Estimates, from a fitted model

# ML-estimated band gap [electron-volts]; ML-estimated static relative permittivity
In0.17Ga0.83As: 1.16 13
ZnCsAs: 1.21 12
Cd0.03In0.93Te0.07As0.97: 0.57 15
Li0.8Zn0.2Ge1.7Ga0.3N3: 3.56 9
SmSFO3: 5.60 9
Sn0.7Al0.3O2 (P42/mnm, #136): 4.27 12
Sm2BaSe4: 2.14 15
YbSiS4: 2.38 10
BaZrSb2S8: 1.83 24
Rb2IrI6: 1.50 7.0
CsSbSe1.98Te0.02: 1.58 17
Cl13Gd6: 2.03 8
Pt2RbSe3: 1.37 11
Zn2Ge0.89Si0.11: 0.76 22
BaBr0.3Cl1.7: 7.36 8
Ca9Mn3.92Ga0.08Bi9 (Pbam, #55): 0.35 21
Bi9Cs3Rb4Se17: 0.89 41
Ba0.4Mn0.6In2S4: 1.92 17
CdH3ClO5: 6.08 6.3
NiGa2BaO5: 2.76 13
TlCd4B3O9: 2.93 11
Be3Si6Bi2O18: 4.92 9
Y2HgBr8: 3.52 9
Ga0.76In0.24As0.76Sb0.24: 0.74 15
P21/c Sr2Li4Se13: 1.70 13
MgGeO2 (P21/c, #14): 3.41 10
LiYTe4O10: 3.96 19
LiNb3(InO3)4: 3.01 26
Bi2IBr0.06Cl0.94O2: 1.89 39
FeBa2Ge2S6O: 2.29 9
CuPr2InS4: 1.55 20
ScAgS2: 2.07 18